However they are worded, all statements below give machine-learned estimates of the named method's results, not calculations or measurements. Some random noise has been added.

We report the ML-predicted r2SCAN dopant segregation energy (best interface site relative to the semiconductor interior, negative if the interface is preferred) for an interface between VGe2 and SiGe(001) containing an extra nitrogen atom between lattice sites (remark: an idealized interface) as -2.52 eV.
When the Au(111)/C49-type TiSi2(111) stack with boron at a dose of 8.7e14 cm^-2 between the layers (remark: not checked against measurements) is treated with ML-predicted r2SCAN, the relaxed separation energy per unit area is about 1.1 J/m^2.
ML-predicted r2SCAN puts the bulk-to-interface segregation energy for an interstitial vanadium atom at the interface that SiGe(110) forms with ZrSi2 (C49) (remark: an idealized interface) at about -2.40 eV.
Modelling a vacancy–Cl defect pair (V_O–Cl_i) in C-type Sc2O3 with ML-predicted HSE06, one finds that the pairing energy (neutral pair from neutral constituents, energy cost of separating the pair) is about 7.4 eV.
ML-predicted r2SCAN+rVV10 predicts the impurity-modified work of separation for Li(110)/HfC(110) with 3.3e14 atoms/cm² of oxygen between film and substrate (remark: this method has passed no lab check, and failed one on pairs that react) to be about 2.4 J/m^2.
System: substitutional beryllium on the Si site located at the Si(110)/ScAl3 boundary (remark: an idealized interface); functional: ML-predicted r2SCAN; segregation energy (minimum dopant energy over interface sites minus its energy within the semiconductor): -2.13 eV.
For Sb on O's site next to interstitial F in rutile TiO2 (P42/mnm), the ML-predicted HSE06 pair binding energy (neutral pair from neutral constituents, positive if bound) is about 2.57 eV.
The value we adopt for the ML-predicted HSE06 binding energy (positive if they attract) (between neutral defects) of Cu on Si's site next to Sn on Si's site in zinc-blende SiGe (F-43m, an ordered alloy) is 0.2 eV.
The ML-predicted r2SCAN+rVV10 result for the work of separation (relaxed, with the impurity staying on whichever surface gives the lower energy) of a layer of Y(0001) on a substrate of tetragonal zirconia-type ZrO2(001) with 7.7 atoms/nm² of titanium sandwiched between them (remark: this method failed a lab check: a work of adhesion's change between two substrates) is 2.3 J/m^2.
With exchange and correlation described by ML-predicted r2SCAN, the bulk-to-interface segregation energy for palladium at an interstitial site where Ni2B meets Si(111) (remark: an idealized interface) is about -1.92 eV.
The ML-predicted HSE06 prediction for the interstitial binding energy (relative to the existing neutral cluster and a distant neutral interstitial, positive if bound) of an interstitial vanadium atom added to a vacancy decorated with three Zn on adjacent substitutional sites in elemental silicon-I is 1.73 eV.
The ML-predicted HSE06 result for the interstitial binding energy (relative to the existing neutral cluster and a distant neutral interstitial, positive if bound) of interstitial ruthenium held at a vacancy whose nearest neighbours include two Mg in diamond-cubic Ge is about 2.3 eV.
